Compound & Symmetry & Theory & Lowest plasma frequency [eV] \\
\hline
Sc3FeSnBiRu & Fmm2, orthorhombic & ML-DFT (r2SCAN) & 1.17 \\
Ti2NiPdPt2Al2 & P-4m2, tetragonal & ML-DFT (r2SCAN) & 3.46 \\
WPd5In4 & P4/mmm, tetragonal & ML-DFT (r2SCAN) & 4.75 \\
Sc2Ti3Cu2 & R3m & ML-DFT (r2SCAN) & 1.41 \\
La3Mg7H2 & R-3m, rhombohedral & ML-DFT (r2SCAN) & 2.55 \\
Hf2CuGe4 & Amm2, orthorhombic & ML-DFT (r2SCAN) & 2.33 \\
Y3RhIn3Ge2 & P-62m & ML-DFT (r2SCAN) & 2.61 \\
Hf2Fe3Zn2 & C2/m, monoclinic & ML-DFT (r2SCAN) & 2.29 \\
Y2MnNi3Ge4 & P-4m2, tetragonal & ML-DFT (r2SCAN) & 1.81 \\
MgZn10Co2 & Fmmm & ML-DFT (r2SCAN) & 4.28 \\
Ta4Ti3MnNb12S16 & Imm2, orthorhombic & ML-DFT (r2SCAN) & 1.01 \\
Sr2YRh4Mo3 & P-4m2, tetragonal & ML-DFT (r2SCAN) & 2.19 \\
La3Pd4Sb4 & Immm, orthorhombic & ML-DFT (r2SCAN) & 1.58 \\
O4Ru3 & R-3m & ML-DFT (r2SCAN) & 1.36 \\
Sr4SiGe2Ir4 & C2/c & ML-DFT (r2SCAN) & 1.25 \\
SbMg2PtZn & I4mm & ML-DFT (r2SCAN) & 4.42 \\